Learned estimates of DFT results.

ML-r2SCAN+D3 gives amorphous Si0.08As0.25Sb0.13Se0.21S0.33 (remark: a learned potential made the glass) a predicted gap without tail states of 1.89 eV.

ML-r2SCAN with HSE06 band edges gives lanthanum incorporated on the strontium sublattice (La(Sr)) in Sr2SiO4 (I4/mmm) (defect formation energy minimized over growth conditions) (remark: further charges may be stable) a formation energy with Fermi level in mid gap of -0.72 eV.

ML-r2SCAN with HSE06's shift predicts that amorphous Ge0.31Sb0.19Se0.34S0.16 (remark: a learned potential made the glass; this method failed a lab check) has a predicted Tauc gap of 0.90 eV.

ML-hybrid DFT (HSE06) gives SnPbS4 (R-3m) an electronic permittivity of 7.52.

ML-HSE06 + SOC gives an InP/AlAs1−xSbx (x = 0.8125) heterostructure (substrate: InP(001)) (remark: this method failed a lab check) an electron barrier from the first layer into the second of 0.60 eV.

ML-r2SCAN+rVV10 with HSE06 band edges gives the Sr(111)–quartz-structured SiO2(0001) interface an electron barrier of 0.81 eV.

ML-DFT (r2SCAN) gives BaRhAuAs (P4/nmm) a predicted band gap of 0.00 eV.

ML-r2SCAN+rVV10 predicts that cubic AgCl(111) covered by cubic HfB12(110) (remark: this method failed a lab check) has a work of separation of 1.60 J/m².